Machine-learning estimates, not calculations

ordered Hf₀.₅Zr₀.₅O₂ (space group Pc), Hf_Zr–N_O complex, modeled as an ordered alloy / ML-hybrid DFT (HSE06) / binding energy (positive if they attract) (between neutral defects) 0.06 eV
α-quartz germania, Cl_O–P_Ge complex / estimated hybrid DFT (HSE06) / binding energy (positive if they attract) (Cl_O(0) + P_Ge(+1) → Cl_O–P_Ge(+1)) 0.24 eV
hexagonal La2O3 (space group P-3m1), N on O's site next to N on O's site / ML-hybrid DFT (HSE06) / binding energy (positive if they attract) (N_O(0) + N_O(+2) → N_O–N_O(+2)) 2.2 eV
β-silicon nitride, Mn_Si–Y_Si complex / ML-predicted hybrid DFT (HSE06) / binding energy (positive if they attract) (Mn_Si(-1) + Y_Si(-1) → Mn_Si–Y_Si(-2)) -0.36 eV
cubic Y2O3 (space group Ia-3), Cl on O's site next to a vacancy of Y / ML-estimated hybrid DFT (HSE06) / binding energy (positive if they attract) (between neutral defects) 6.04 eV
hexagonal gallium nitride, Mn_Ga–P_N complex / estimated hybrid DFT (HSE06) / binding energy (positive if they attract) (Mn_Ga(0) + P_N(0) → Mn_Ga–P_N(0)) 0.64 eV
zinc-blende GaP (space group F-43m), Mg on Ga's site next to a vacancy of Ga / surrogate hybrid DFT (HSE06) / binding energy (positive if they attract) (Mg_Ga(-1) + v_Ga(-2) → Mg_Ga–v_Ga(-3)) -0.37 eV
corundum (aluminum oxide), Fe_Al–V_Al complex / ML-hybrid DFT (HSE06) / binding energy (positive if they attract) (between neutral defects) 1.02 eV
3C-silicon carbide, Pd_C–Liᵢ complex / ML-hybrid DFT (HSE06) / binding energy (positive if they attract) (Fermi level at mid-gap) 0.58 eV
m-zirconium dioxide, C_Zr–Ta_Zr complex / ML-estimated hybrid DFT (HSE06) / binding energy (positive if they attract) (C_Zr(+1) + Ta_Zr(+1) → C_Zr–Ta_Zr(+2)) 0.22 eV
c-silicon, Crᵢ–Feᵢ complex / estimated hybrid DFT (HSE06) / binding energy (positive if they attract) (Fermi level at the valence band's top) 0.14 eV
hexagonal boron nitride, I_N–K_B complex / ML-predicted hybrid DFT (HSE06) / binding energy (positive if they attract) (I_N(+1) + K_B(-2) → I_N–K_B(-1)) 3.72 eV
bixbyite indium(III) oxide (space group Ia3̄), P_In–Hᵢ complex / ML-hybrid DFT (HSE06) / binding energy (positive if they attract) (P_In(0) + H_i(+1) → P_In–H_i(+1)) 1.13 eV
zincblende Si₀.₅Ge₀.₅, Bi_Si–S_Si complex, modeled as an ordered alloy / ML-estimated hybrid DFT (HSE06) / binding energy (positive if they attract) (between neutral defects) 0.5 eV
baddeleyite-type hafnia, K_Hf–Hᵢ complex / surrogate hybrid DFT (HSE06) / binding energy (positive if they attract) (K_Hf(-3) + H_i(-1) → K_Hf–H_i(-4)) -0.06 eV
beta-Ga2O3 (space group C2/m), Br on O's site next to interstitial O / surrogate hybrid DFT (HSE06) / binding energy (positive if they attract) (Br_O(+1) + O_i(0) → Br_O–O_i(+1)) 0 eV
carbon (C) (space group Fd3̄m), In_C–Mg_C complex / ML-estimated hybrid DFT (HSE06) / binding energy (positive if they attract) (Fermi level at the valence band's top) 6.11 eV
ceria (cerium dioxide) (space group Fm3̄m), Zr_Ce–Cuᵢ complex / surrogate hybrid DFT (HSE06) / binding energy (positive if they attract) (between neutral defects) 0.62 eV
wurtzite AlN (space group P63mc), B on Al's site next to Se on N's site / estimated hybrid DFT (HSE06) / binding energy (positive if they attract) (B_Al(+1) + Se_N(+3) → B_Al–Se_N(+4)) 1.06 eV
alpha-quartz SiO2 (space group P3221), Ge on Si's site next to interstitial Li / ML-hybrid DFT (HSE06) / binding energy (positive if they attract) (Fermi level at mid-gap) 0.02 eV